Surrogate-model predictions

We ran ML-HSE06 on a complex of Lu at a Zr site and a Mg_Zr substitution in monoclinic ZrO2 [P21/c] (remark: shallow levels aren't counted) and found that its transition level above valence band (-1/-3) is 1.69 eV.
When lithium at a silicon site paired with substitutional scandium on the silicon sublattice in quartz (SiO2) [P3221] is calculated with ML-estimated HSE06 (remark: shallow levels aren't counted), the -3/-4 charge-state transition energy above the VBM is 5.3 eV.
When the Ca_Al-I_O complex in α-Al2O3 is calculated with estimated HSE06 (remark: shallow levels aren't counted), the transition level above valence band (+3/+2) is 0.56 eV.
When potassium substituting for carbon next to lutetium substituting for silicon in 4H-SiC is calculated with estimated HSE06 (remark: shallow levels aren't counted), the location of ε(0/-1) above the valence band edge is 1.85 eV.
When a P atom occupying an O site next to W replacing a Hf atom in baddeleyite-type HfO2 is calculated with ML-estimated HSE06 (remark: shallow levels aren't counted), the transition level above valence band (+5/+1) is 1.82 eV.
We ran ML-HSE06 on a complex of Ga on the Ce site and a vacancy on the O site in ceria (CeO2) [Fm-3m] (remark: shallow levels aren't counted) and found that its E(+2/+1) − E_VBM is 0.63 eV.
When B on Si's site next to Zr on Si's site in beta-Si3N4 [P63/m] is calculated with estimated HSE06 (remark: shallow levels aren't counted), the transition level above valence band (-1/-2) is 4.94 eV.
When the Ag_Ge-Y_Ge complex in alpha-quartz GeO2 [P3121] is calculated with ML-HSE06 (remark: shallow levels aren't counted), the -2/-3 level, VBM-referenced is 3.99 eV.
When a complex of a Cu interstitial and an O atom at an interstitial site in diamond cubic Si [Fd-3m] is calculated with ML-predicted HSE06 (remark: shallow levels aren't counted), the transition level for +1/0 relative to the VBM is 1.07 eV.
We ran ML-HSE06 on the Ba_In-Y_In pair in bixbyite In2O3 [Ia-3] (remark: shallow levels aren't counted) and found that its transition level for +1/0 relative to the VBM is 0.55 eV.
We ran ML-HSE06 on La on Ga's site next to interstitial Be in zinc-blende GaAs (remark: shallow levels aren't counted) and found that its position of the +2/0 level above the VBM is 1.05 eV.
We ran ML-estimated HSE06 on titanium in place of one aluminum atom next to interstitial nickel in wurtzite AlN [P63mc] (remark: shallow levels aren't counted) and found that its energy of the +3/+2 transition above the valence band top is 0.4 eV.